According to ML-r2SCAN, ZnBa8N4 (space group I4/m) has a C66 of 7.2 GPa.
At the ML-r²SCAN+U level, FeHfO8P2 (space group P21/m, no. 11) shows a C66 of 36.2 GPa.
At the ML-r2SCAN level, Si4Y2Zr3 (space group P41212, no. 92) shows a C66 of 83.3 GPa.
According to ML-r2SCAN, SiAg4GeF12 (space group P21) has a C66 of 8.0 GPa.
According to ML-r²SCAN+rVV10, C5H10Cl2O2 (space group P21/c, no. 14) has a C66 of 6.1 GPa.
At the ML-r2SCAN level, NaTcO4 (space group I41/a) shows a C66 of 17.3 GPa.
According to ML-r2SCAN, N6ScZr5 (space group C2/m, no. 12) has a C66 of 164.2 GPa.
According to ML-r2SCAN, Al10CaCr2 (space group P4/nmm, no. 129) has a C66 of 62.7 GPa.
According to ML-r2SCAN, AgAuBaPPd5 (space group C2/m, no. 12) has a C66 of 30.3 GPa.
According to ML-r2SCAN, AlSc3Si2 (space group Immm, no. 71) has a C66 of 90.6 GPa.
According to ML-r2SCAN, Ga17Mn2V (space group P2/m, no. 10) has a C66 of 46.5 GPa.
At the ML-r2SCAN level, ScIr2Ge2 (space group P4/nmm) shows a C66 of 61.6 GPa.
According to ML-r2SCAN, AlRhRuSc (space group Pmmm, no. 47) has a C66 of 89.2 GPa.
According to ML-r²SCAN+U, magnesium tetraborate (space group Pmn21, no. 31) has a C66 of 125.2 GPa.
At the ML-r2SCAN level, CaFe2Ga2Rh5 (space group P1, no. 1) shows a C66 of 69.5 GPa.
At the ML-r2SCAN level, Bi2NiRuSi4 (space group Amm2, no. 38) shows a C66 of 68.1 GPa.
According to ML-r2SCAN, Ga5Pd2Y (space group Immm, no. 71) has a C66 of 41.8 GPa.
At the ML-r2SCAN level, CuPt3Y4 (space group P4/mmm, no. 123) shows a C66 of 38.7 GPa.
At the ML-r2SCAN level, BaCu5PdSi2 (space group P4/mmm, no. 123) shows a C66 of 13.2 GPa.
According to ML-r2SCAN, YNiLiSn2 (space group P4/nmm) has a C66 of 41.3 GPa.
According to ML-r2SCAN, CaTlGaRu (space group P4/mmm) has a C66 of 35.0 GPa.
According to ML-r2SCAN, Ag2CuLa8 (space group C2/m, no. 12) has a C66 of 16.4 GPa.
At the ML-r2SCAN level, Ca3O8Si2Sr (space group Pna21, no. 33) shows a C66 of 53.6 GPa.
At the ML-r2SCAN level, Ir2Sb2VY (space group Pmn21, no. 31) shows a C66 of 59.4 GPa.
According to ML-r2SCAN, Hf2Zr6Nb2Mo5Au (space group I4/mmm) has a C66 of 48.8 GPa.
At the ML-r2SCAN level, BaCoVSb (space group P4/nmm) shows a C66 of 36.2 GPa.
At the ML-r2SCAN level, SrHfSi2O7 (space group C2) shows a C66 of 52.3 GPa.
At the ML-r2SCAN level, Al2LiRh (space group Cmme, no. 67) shows a C66 of 84.1 GPa.
At the ML-r²SCAN+rVV10 level, As2F7Rb (space group P21/c, no. 14) shows a C66 of 8.5 GPa.
According to ML-r2SCAN, Ba2BiSn3 (space group Cm, no. 8) has a C66 of 17.8 GPa.
At the ML-r2SCAN level, AgCa2Zn2 (space group C2/c, no. 15) shows a C66 of 16.5 GPa.
According to ML-r²SCAN+rVV10, SbSe2SiY4 (space group P2/m, no. 10) has a C66 of 48.7 GPa.